Estimated by a model fitted to DFT

Pmmm KAuO2(010) on Pm-3m SrZrO3(100) was studied in ML-predicted r²SCAN+rVV10, where its ideal work of separation equals 0.5 J m-2. Within ML-predicted r²SCAN+rVV10, TaN (10-10) (P-6m2) on tetragonal PbTiO3 (100) (remark: this method failed a lab check: work of separation) is found to have an ideal work of separation of 0.64 J m-2. LuNbO4 (22-1) on BiOF (001) was studied in ML-predicted r²SCAN+rVV10, where its ideal work of separation equals 1.11 J m-2. Cmcm Pd3S(001) on P4/mmm TiAlN2(001) [rock salt (100)] was studied in ML-predicted r²SCAN+rVV10, where its ideal work of separation equals 2.24 J m-2. the interface between Tl (0001) and InTaO4 (−111) was studied in ML-predicted r²SCAN+rVV10 (remark: this method failed a lab check: a work of adhesion's change between two substrates), where its ideal work of separation equals 0.59 J m-2. Within ML-predicted r²SCAN+rVV10, Cu2SnTe3 (010) on Rh (110) is found to have an ideal work of separation of 2.53 J m-2. hexagonal NbN (10-10) on RbH (110) was studied in ML-predicted r²SCAN+rVV10 (remark: this method failed a lab check: work of separation), where its ideal work of separation equals 0.61 J m-2. Within ML-predicted r²SCAN+rVV10, I4/mmm Bi2O2Se(103) on P4/nmm CaHI(001) is found to have an ideal work of separation of 0.3 J m-2. RuB2 (001) on Cd (10-10) was studied in ML-predicted r²SCAN+rVV10, where its ideal work of separation equals 2.94 J m-2. Within ML-predicted r²SCAN+rVV10, the interface between Ga (010) and Ta2C (01−11) (remark: this method has passed no lab check, and failed one on pairs that react) is found to have an ideal work of separation of 2.7 J m-2. Within ML-predicted r²SCAN+rVV10, Li3Sb (110) on ErAuSn (110) is found to have an ideal work of separation of 1.79 J m-2. Within ML-predicted r²SCAN+rVV10, cubic C (110) on SiC (110) (F-43m) is found to have an ideal work of separation of 4.12 J m-2. Within ML-predicted r²SCAN+rVV10, Pd2B (010) on Tl (0001) is found to have an ideal work of separation of 1.85 J m-2. Within ML-predicted r²SCAN+rVV10, Lu (10-11) on Rb2PtCl6 (111) (remark: this method failed a lab check: work of separation) is found to have an ideal work of separation of 2.65 J m-2. Within ML-predicted r²SCAN+rVV10, Ti5Te4 (110) on CoSi2 (110) is found to have an ideal work of separation of 1.43 J m-2. Within ML-predicted r²SCAN+rVV10, Hf(0001) on WO3(010) (monoclinic tungsten trioxide structure) (remark: this method failed a lab check: a work of adhesion's change between two substrates) is found to have an ideal work of separation of 3.65 J m-2. Bi (01-12) on HfSe2 (0001) was studied in ML-predicted r²SCAN+rVV10 (remark: this method failed a lab check: work of separation), where its ideal work of separation equals 0.3 J m-2. Within ML-predicted r²SCAN+rVV10, Au (110) on Y5Si3 (0001) is found to have an ideal work of separation of 3.76 J m-2. Within ML-predicted r²SCAN+rVV10, ThP (100) on MgSb2O6 (001) (remark: this method failed a lab check: work of separation) is found to have an ideal work of separation of 3.45 J m-2. P63/mcm Zr5Al3C(0001) on R-3m Sb2Te3(0001) was studied in ML-predicted r²SCAN+rVV10 (remark: this method failed a lab check: work of separation), where its ideal work of separation equals 2.05 J m-2. Within ML-predicted r²SCAN+rVV10, InSe (0001) (P-6m2) on Pr2O2S (0001) is found to have an ideal work of separation of 0.5 J m-2. Within ML-predicted r²SCAN+rVV10, P4/nmm BaZrN2(001) on P3121 BaZnO2(01-12) is found to have an ideal work of separation of 0.82 J m-2. the interface between Pd (001) and Mo2N (001) was studied in ML-predicted r²SCAN+rVV10 (remark: this method has passed no lab check, and failed one on pairs that react), where its ideal work of separation equals 3.73 J m-2. TiGe2 (001) on cubic GaN (110) was studied in ML-predicted r²SCAN+rVV10 (remark: this method failed a lab check: work of separation), where its ideal work of separation equals 2.22 J m-2. the interface between Sr (001) and N-terminated MoN (11−20) was studied in ML-predicted r²SCAN+rVV10 (remark: this method has passed no lab check, and failed one on pairs that react), where its ideal work of separation equals 2.12 J m-2. Within ML-predicted r²SCAN+rVV10, Ba3SnO (110) on Sr3V2O8 (01-12) (remark: this method failed a lab check: work of separation) is found to have an ideal work of separation of 1.22 J m-2. Pt (111) on PrMg (110) was studied in ML-predicted r²SCAN+rVV10, where its ideal work of separation equals 4.14 J m-2. Within ML-predicted r²SCAN+rVV10, AlTi4N3 (0001) on Cu2CdSnTe4 (101) (remark: this method failed a lab check: work of separation) is found to have an ideal work of separation of 3.06 J m-2. Al(111) on ZrC(001) (rock salt structure) was studied in ML-predicted r²SCAN+rVV10 (remark: this method has passed no lab check, and failed one on pairs that react), where its ideal work of separation equals 2.18 J m-2. Within ML-predicted r²SCAN+rVV10, Pt (100) on Ca (111) is found to have an ideal work of separation of 4 J m-2. Cu3VS4 (100) on ZnAs (001) was studied in ML-predicted r²SCAN+rVV10, where its ideal work of separation equals 0.75 J m-2. Mg (0001) on Rb3AuO (110) was studied in ML-predicted r²SCAN+rVV10 (remark: this method failed a lab check: work of separation), where its ideal work of separation equals 0.23 J m-2.